# Predictions of a model fitted to DFT for materials that may not exist (not first-principles results)

Ca(HF)$_2$(AsF$_6$)$_2$ in No. 2
functional: ML-r2SCAN+rVV10
conduction-band effective mass: 0.96 m0

palladium(111)/monolayer molybdenum diselenide contact
functional: ML-r2SCAN+rVV10 with HSE06 band edges
remark: this method failed a lab check
n-type barrier height: 1.01 eV

two-layer Bi$_2$Se$_3$
functional: ML-r2SCAN+rVV10
remark: this method failed a lab check
separation work: 0.287 J m-2

NaSr$_4$SiS$_4$ in No. 162
functional: ML-HSEsol
static ε$_r$: 11.0